Learned estimates of DFT results for known or invented materials.

| compound | theory | remark | result |
|---|---|---|---|
| La0.7Si0.3O1.65 gate dielectric on 1L MoS2 | ML-r2SCAN with hybrid band edges | a learned potential made the glass; this method failed a lab check | conduction band step from MoS2 to La0.7Si0.3O1.65 3.72 eV |
| bilayer Li2WSe4 | ML-r2SCAN+rVV10 | this method failed a lab check | reversible work of separation per unit interface area 0.205 J/m^2 |